# Output of a DFT surrogate for real and hypothetical materials

Task: estimate the ML-r2SCAN + spin-orbit coupling result for AgInSnSe4 in I-4.
Answer: E_g (r2SCAN+SOC) 1.04 eV

Q: What does ML-r2SCAN meta-GGA give for Ta2NbGa3 in Pmma?
A: The interband ε_2 at 1 eV is 38.9.

Task: estimate the ML-r2SCAN meta-GGA result for Hf4GaN3 in P63/mmc.
Answer: single-crystal elastic constant C33 355 GPa

Q: What does ML-r2SCAN+U+rVV10 shifted to the HSE06 gap give for Rb2NiMo3At3Cl7 in Pc?
A: The n_∞ is 2.20.

Q: What does ML-r2SCAN meta-GGA give for MnCoCd in P21/m?
A: The magnitude of the spin polarisation P at the Fermi energy is 4.4 %.

Task: estimate the ML-r2SCAN shifted to the HSE06 gap result for Zn2TiO4 in P4122.
Answer: optical constant n at 589 nm 2.15

Task: estimate the ML-r2SCAN meta-GGA result for Ti5Sb3P in P63/mcm.
Answer: interband ε_2 at 2 eV 16.5

Task: estimate the ML-r2SCAN meta-GGA result for the (11-20) facet of LaAgCdP2 in P3m1.
Answer: estimated surface band gap 0.88 eV

Q: What does ML-r2SCAN meta-GGA give for CoInAlTe3 in P21/m?
A: The lattice vibrational free energy at 298 K is -52 meV/atom.

Task: estimate the ML-r2SCAN meta-GGA result for Ca2Pd4AlSn3 in P-4m2.
Answer: R at λ = 550 nm 67.1 %

Q: What does ML-r2SCAN meta-GGA give for Sr3AuSn3 in C2/m?
A: The single-crystal elastic constant C13 is 22 GPa.

Task: estimate the ML-r2SCAN meta-GGA result for Li3AmSe2S in R-3.
Answer: interband ε_2 at 0.75 eV 3.99